| crystal | symmetry | method | phonon-limited resistivity at 300 K [μΩ cm] |
|---|---|---|---|
| rhombohedral Co6Ge | R-3m | ML-GGA-PBEsol | 12.5 |
| tetragonal AlZn2Y3 | P4/mmm | ML-GGA-PBEsol | 45.6 |
| HfZrTi6B8P8 | Pnc2 | ML-GGA-PBEsol | 17.9 |
| rhombohedral Sc7VO4 | R3m | ML-r²SCAN | 132 |
| orthorhombic VYSi | Cmcm | ML-GGA-PBEsol | 54 |
| trigonal AlZr15Cs8O12 | P-3m1 | ML-r²SCAN | 73 |
| orthorhombic Lu4Sb3Se | Cmmm | ML-r²SCAN | 21.3 |
| tetragonal Cu2As | P4/nmm | ML-PBEsol with spin–orbit coupling | 13.5 |
| ScIrGaAl4 | P4/mmm | ML-r²SCAN | 13.7 |
| rhombohedral Sn4Rh3 | R-3m | ML-PBEsol with spin–orbit coupling | 16.3 |
| Nb8ScC4 | C2/m | ML-r²SCAN | 72 |
| MgCrAu14 | P-3 | ML-r²SCAN | 9.6 |